Compound, Symmetry, Functional, Result
C14H8Mn2N2O10, "Cc, #9", ML-r2SCAN+rVV10, hole mass 27.6 m_e
C26F34N2O4S4, "P-1, #2", ML-r2SCAN+rVV10, hole mass 12.2 m_e
TlAsTeO6, P312, ML-r2SCAN meta-GGA, hole mass 0.86 m_e
Cs3Rb3As5Au5O18, "P21/c, #14", ML-r2SCAN meta-GGA, hole mass 5.4 m_e
Zn4Ti3IrO12, "P4/m, #83", ML-r2SCAN meta-GGA, hole mass 4.0 m_e
2H-NaTaS2, -, "ML-HSE06 with spin-orbit coupling where it matters, averaged at 300 K, over all directions", mean hole mass in HSE06 0.50 mₑ
P13H15ClO, "C2/m, #12", ML-r2SCAN+rVV10, hole mass 4.4 m_e
Y3Zn2Ta3O14, "R-3m, #166", ML-r2SCAN meta-GGA, hole mass 1.95 m_e
K3Nb(O2)4, "I-42m, #121", ML-r2SCAN+rVV10, hole mass 5.3 m_e
TiO(NO2)(NO3), "P-1, #2", ML-r2SCAN+U, hole mass 3.9 m_e
Ni(HF2)3, "P-1, #2", ML-r2SCAN+U, hole mass 10.9 m_e
Ca2ScTaO6, Fm-3m, ML-r2SCAN+U, hole mass 1.75 m_e
C10H9N3OS, "P-1, #2", ML-r2SCAN+rVV10, hole mass 7.9 m_e
K4Np2AlGeO11, "P-1, #2", ML-r2SCAN meta-GGA, hole mass 42 m_e
K3Pa2Fe9B8P3O39, "Ibam, #72", ML-r2SCAN+U, hole mass 18.8 m_e
SrLaSc3O7, Cmm2, ML-r2SCAN meta-GGA, hole mass 2.53 m_e
MgZn7Se8, "C2, #5", ML-r2SCAN+rVV10, hole mass 0.79 m_e
Sr2SeS, "Pmc21, #26", ML-r2SCAN+rVV10, hole mass 0.95 m_e
LiCdAlP2, "I212121, #24", ML-r2SCAN+rVV10, hole mass 0.57 m_e
BaLaMgAsO6, P42/mmc, ML-r2SCAN meta-GGA, hole mass 1.92 m_e
MgMnTe4, "P21/c, #14", ML-r2SCAN+rVV10, hole mass 0.55 m_e
Tl5BrCl4, "R-3m, #166", ML-r2SCAN+rVV10, hole mass 0.47 m_e
LiScSi2O6, "P21/c, #14", ML-r2SCAN meta-GGA, hole mass 5.3 m_e
CeHg2F8, "I-42m, #121", ML-r2SCAN meta-GGA, hole mass 3.7 m_e
CsRb2Na3P2, R-3m, ML-r2SCAN+rVV10, hole mass 2.09 m_e
AuGaSiO5, Pnnm, ML-r2SCAN meta-GGA, hole mass 2.80 m_e
Ba4Sr6Bi6Pb2S3, Cm, ML-r2SCAN+rVV10, hole mass 0.44 m_e
C12H14N4Se4Sr, "C2/c, #15", ML-r2SCAN+rVV10, hole mass 4.2 m_e
Li2MoO4, "P21/c, #14", "ML-r2SCAN+rVV10, averaged at 300 K", mean hole mass 9.5 mₑ
Ca3Cr2Ga2NiO13, "C2/c, #15", ML-r2SCAN+U, hole mass 4.8 m_e
Li4Fe2CuNiF14, "Cc, #9", ML-r2SCAN+U, hole mass 17.5 m_e
TlAg2SbCl6, "R-3, #148", ML-r2SCAN+rVV10, hole mass 1.77 m_e